Predictions of a model fitted to DFT for known or invented materials (not first-principles results)

Q: What does ML-DFT-r2SCAN give for MgP2O6 (P42/mnm) (remark: without LO-TO splitting)?
A: The highest-frequency Γ mode without LO–TO splitting is 1074 cm^-1.

Q: What does ML-r²SCAN+rVV10 give for Al3Si2As3Se10 (Cm) (remark: without LO-TO splitting)?
A: The highest-frequency Γ mode without LO–TO splitting is 498 cm^-1.

Task: estimate the ML-r²SCAN+U+rVV10 result for Sn2Ge2RuWF16 (C2/m) (remark: without LO-TO splitting).
Answer: highest-frequency Γ mode without LO–TO splitting 648 cm^-1

Q: What does ML-DFT-r2SCAN give for TiGeO4 (P21212) (remark: without LO-TO splitting)?
A: The highest-frequency Γ mode without LO–TO splitting is 822 cm^-1.